Estimates, from a fitted model

Columns: ML-estimated melting temperature T_m [kelvins]; ML-estimated formation enthalpy [eV/atom]
Sr3S4 = 1543, -2.05
FeI = 922, -0.27
AgBiSe6O2 = 703, -0.31
SrIr = 1534, -0.20
NbAg = 1618, 0.13
Nd1.94Y0.06Sb2S = 1716, -1.51
Nd4O3Br6 = 1306, -2.96
Sc5Ge3 = 2257, -0.96
LuCa2 = 1118, 0.00
LaFe4Sn8 [I4/mmm, #139] = 1219, -0.19
Te2SeO7 = 811, -0.99
Yb2Si = 1453, -0.59
In3AsO3 = 1510, -1.40
Ag2Sn(AsSe3)2 = 732, -0.22
NF5 = 108, -0.68
FN3 = 190, 0.12
Mg2Ta [P63/mmc, #194] = 1388, 0.09
Nb2Ge = 2414, -0.47
CsAuCl4 = 558, -1.09
PdBr4 = 423, -0.26
TaOF3 = 962, -3.27
KSeSnN = 1045, -0.53
La2Cu = 868, -0.12
AgSn3 = 522, -0.02
GdB2 = 2340, -0.66
Mn2Zn17 = 874, -0.08
Rb2Cu3 = 643, 0.12
Sr0.1Ca0.9F2 = 1543, -4.24
Si5Ge3S = 1149, -0.14
Be3FeF9 = 956, -3.24
K2As3 = 879, -0.46
Cl3OAs [Pna21, #33] = 289, -0.82